Estimates, from a fitted model

# ML-estimated thermal conductivity [W/(m K)]; ML-estimated bulk modulus K [GPa]; ML-estimated formation enthalpy [eV atom⁻¹]; ML-estimated atomic volume Ω [Å³ per atom]
tetragonal Si$_3$As$_4$Pd (I$\bar{4}$2m, No. 121): 6.6 90 -0.19 20.2
Ca$_5$Ti$_2$N$_6$: 4.3 90 -1.38 15.47
SrFCdBiS$_3$: 0.79 50 -1.50 22.5
NaTlS: 0.9 20 -0.76 25.7
cubic FeCoSb (F$\bar{4}$3m, No. 216): 19 120 -0.09 15.74
Rb$_3$Sc$_2$F$_6$Br$_3$: 1.7 34 -3.20 22.8
La$_3$GdS$_6$: 1.3 76 -2.43 24.3
DyMgPO (R-3m): 4.4 100 -2.41 17.09
monoclinic K$_3$HfF$_7$ (Cm, No. 8): 1.2 32 -3.58 16.65
Eu2GeGa2O8 (Pbcn): 3.7 140 -2.71 12.65
tetragonal CsMgBi (P4/nmm, No. 129): 1.9 18 -0.58 37.5
Sr4ErB3O10: 1.6 80 -3.25 13.47
Al$_{0.91}$Se$_{0.15}$Sb$_{1.09}$: 5.1 52 -0.31 28.7
Cs2PtO2: 1.6 51 -1.21 22.4
cubic Eu$_{0.58}$Ge$_{0.42}$Se (Fm$\bar{3}$m, No. 225): 1.2 45 -1.45 27.2
PdSb$_6$HgS$_{11}$: 0.9 30 -0.29 23.8